Machine-learning estimates for known or invented materials (not calculations):

We ran ML-r2SCAN with HSE06 band edges on Te_N in SrSi6N8 (No. 44) (remark: further charges may be stable) and found that its transition level above valence band (+1/0) is 3.34 eV. When a cobalt-for-erbium substitution in ErKO₂ (R3̄m, no. 166) is calculated with ML-HSE (remark: further charges may be stable; 4f levels left out), the transition level above valence band (0/-1) is 1.80 eV.